Estimates, from a fitted model

ML-estimated band gap [eV]:
K2PtI6O18 is 2.41
Ca2BN2 is 2.10
Cs2In3P2CS11 is 3.05
NaHg3AsS6 is 2.30
CeBrO is 3.09
Cs4EuSe3.84Te0.16KO0.5 is 1.52
Ag6ZnSe4 is 0.85
Ru4Ta2O11 is 0.80
BaCu2SiS0.2Se3.8 is 2.56
AlSnTe is 1.24
Cmce SnP2H14C5O2F4 is 4.83
Li19Tm3Pb2O18 is 3.82
AlWI3O12 is 3.62
Ba6BiB3Se12 is 1.95
Cu0.591Na1.379Zn0.98Ge0.09Si0.93Se4 is 2.34
Sn3AsTlS7Pb is 1.52
Ba3ErSe4Br is 2.81
K2SiCl6 is 5.40
Ge2STe0.25Se0.75 is 1.07
Pnma TlAsPbS4 is 1.73
MnAg6Te4 is 0.52
CaV2TeO8 is 2.66
Cs3Mg6BiS5Cl8 is 3.01
Al0.1Ga0.9P is 2.28
K1.56Ni1.51Ti6.49O16 is 2.43
Sn0.8Co0.2O2 is 2.96
AgBiBr3.2Cl0.8 is 2.44
Ag4.95Cu0.05GaO4 is 1.69
K2H3C3Br3O4 is 4.19
NaHoGe0.92Pb0.08O4 is 4.31
GeSSe is 2.55
Sm0.52Tb0.48In3S6 is 1.37